Ba$_{4}$In$_{2}$Se$_{2}$S$_{5}$ (space group P4/mbm, tetragonal), neutral S-site vacancy, S-rich chemical potentials / ML-r2SCAN+rVV10 / E$_{form}$ 2.5 eV
amorphous Sn$_{0.79}$Sc$_{0.13}$Zr$_{0.08}$O$_{1.94}$ / ML-r2SCAN with HSE06's shift (remark: a learned potential made the glass; this method failed a lab check) / predicted Tauc gap 2.8 eV
orthorhombic Si$_{2}$N$_{2}$O(110) with a cubic SiGe(110) overlayer / ML-r2SCAN+rVV10 with HSE06 band edges / VBO (SiGe relative to Si$_{2}$N$_{2}$O) 2.8 eV
amorphous Al$_{0.53}$Si$_{0.38}$La$_{0.09}$O$_{1.69}$ / ML-r2SCAN (remark: a learned potential made the glass) / E$_{form}$ -3.1 eV per atom
amorphous Al75B25 oxynitride with 65% N / ML-r2SCAN+rVV10 (remark: a learned potential made the glass) / E$_{form}$ -1.8 eV per atom
Ca$_{4}$Ag (space group C2/c, monoclinic), (100) facet / ML-r2SCAN+rVV10 / WF 2.8 eV
PdO$_{2}$ (palladium dioxide) (space group Pnnm, orthorhombic) / ML-r2SCAN / high-frequency relative permittivity 20
MgRu$_{4}$Ca$_{3}$ (space group Im$\bar{3}$m, cubic) / ML-r2SCAN / formation energy per atom 0.2 eV per atom
C15H11FO (space group Cc), (010) surface, from the bulk band edges / ML-HSE06 / ionisation energy 5.8 eV
NbSi$_{4}$O (space group P4/nmm, tetragonal) / ML-r2SCAN / Drude plasma energy ħΩ_p 3.2 eV
orthorhombic V$_{2}$B$_{3}$(010)/pyrochlore Bi$_{2}$Ru$_{2}$O$_{7}$(110) / ML-r2SCAN+rVV10 (remark: this method failed a lab check) / ideal work of separation (W$_{sep}$) 4.0 J m⁻²
NiIr on amorphous HfSiO4 / ML-r2SCAN (remark: a learned potential made the glass) / ideal work of separation with unrelaxed surfaces 1.1 J m⁻²